Machine-learning estimates, not calculations

When the Sc<sub>Si</sub>–Y<sub>Si</sub> complex in 4H-carborundum is calculated with surrogate HSE, the pair binding energy for Sc<sub>Si</sub><sup>0</sup> + Y<sub>Si</sub><sup>0</sup> ⇌ (Sc<sub>Si</sub>-Y<sub>Si</sub>)<sup>0</sup> (isolated defects minus complex) is 0.22 eV. When B on Ga's site next to Mo on Ga's site in β-Ga2O3 (C2/m) is calculated with ML-HSE (remark: shallow levels aren't counted), the trap level E<sub>t</sub> − E<sub>v</sub> (2+/+) is 2.12 eV. We ran surrogate HSE on the V<sub>W</sub>–K<sub>i</sub> complex in 2H-tungsten(IV) sulfide (P6<sub>3</sub>/mmc, No. 194) and found that its pair binding energy for neutral pair from neutral constituents (isolated defects minus complex) is 2.31 eV. When Ti migration by the vacancy mechanism in Si (Fd-3m) (diamond-cubic, on Si's site, paired with a vacancy of Si, charge +1) is calculated with estimated r²SCAN, the migration barrier is 1.85 eV. When the K<sub>i</sub>–N<sub>i</sub> complex in wurtzite gallium mononitride is calculated with ML-predicted HSE, the pair binding energy for K<sub>i</sub><sup>+</sup> + N<sub>i</sub><sup>-</sup> ⇌ (K<sub>i</sub>-N<sub>i</sub>)<sup>0</sup> (isolated defects minus complex) is 1.2 eV. When the V<sub>O</sub>–C<sub>i</sub> complex in wurtzite beryllium monoxide is calculated with ML-estimated HSE (remark: shallow levels aren't counted), the trap level E<sub>t</sub> − E<sub>v</sub> (4+/2+) is 1.52 eV. We ran surrogate HSE on As on Al's site next to a vacancy of N in wurtzite AlN (P63mc) and found that its pair binding energy for As<sub>Al</sub><sup>0</sup> + V<sub>N</sub><sup>+</sup> ⇌ (As<sub>Al</sub>-V<sub>N</sub>)<sup>+</sup> (isolated defects minus complex) is 1.84 eV. When As on Ga's site next to a vacancy of As in zinc-blende GaAs (F-43m) is calculated with ML-estimated HSE, the pair binding energy for As<sub>Ga</sub><sup>0</sup> + V<sub>As</sub><sup>+</sup> ⇌ (As<sub>Ga</sub>-V<sub>As</sub>)<sup>+</sup> (isolated defects minus complex) is 1.67 eV. When the V<sub>Si</sub>–Fe<sub>i</sub> complex in beta-trisilicon tetranitride is calculated with ML-HSE (remark: shallow levels aren't counted), the trap depth E<sub>c</sub> − E<sub>t</sub> (2+/0) is 5.1 eV. When the Be<sub>Zn</sub>–Ge<sub>Zn</sub> complex in wurtzite zinc monoxide (P6<sub>3</sub>mc, No. 186) is calculated with ML-predicted HSE (remark: shallow levels aren't counted), the trap level E<sub>t</sub> − E<sub>v</sub> (2+/+) is 2.3 eV. We ran estimated HSE on the F<sub>O</sub>–Cu<sub>i</sub> complex in monoclinic hafnium(IV) oxide and found that its pair binding energy for neutral pair from neutral constituents (isolated defects minus complex) is 1.45 eV. When diffusion of interstitial vanadium in α-quartz silicon(IV) oxide (q = +1) is calculated with ML-r²SCAN, the migration barrier is 0.84 eV. When the Cl<sub>O</sub>–Sb<sub>Zr</sub> complex in monoclinic zirconium(IV) oxide is calculated with estimated HSE (remark: shallow levels aren't counted), the trap depth E<sub>c</sub> − E<sub>t</sub> (4+/2+) is 4.97 eV. We ran ML-estimated HSE on the W<sub>In</sub>–Y<sub>Ga</sub> complex in InGaZnO<sub>4</sub> (indium gallium zinc oxide) (P2/m, No. 10) (an ordered alloy) and found that its pair binding energy for W<sub>In</sub><sup>3+</sup> + Y<sub>Ga</sub><sup>0</sup> ⇌ (W<sub>In</sub>-Y<sub>Ga</sub>)<sup>3+</sup> (isolated defects minus complex) is 0.16 eV. We ran ML-estimated r²SCAN on Be migration by the interstitial mechanism in CdTe (F-43m) (zinc-blende, charge 0) and found that its migration barrier is 0.64 eV. We ran estimated HSE on Na on Sr's site next to Si on Sr's site in tetragonal SrTiO3 (I4/mcm) (remark: shallow levels aren't counted) and found that its trap level E<sub>t</sub> − E<sub>v</sub> (+/-) is 3.07 eV.